Sr₆Si₂HgSe₇S₃ in P1̄, #2 by ML-r²SCAN => static dielectric constant 13
IrO2 on Si(111), with segregated La by ML-r²SCAN => interface energy -4.9 J/m²
GaAs₀.₉₃₇₅Sb₀.₀₆₂₅/In₀.₁₂₅Al₀.₆₈₇₅Ga₀.₁₈₇₅As₀.₅₆₂₅Sb₀.₄₃₇₅, pseudomorphic on InP(001) by ML-HSE06 + spin-orbit coupling (remark: this method failed a lab check) => hole barrier from the first layer into the second 0.2 eV
amorphous Sb13Ge9Se78 by ML-r2SCAN+D3 (remark: a learned potential made the glass) => estimated gap without tail states 1.4 eV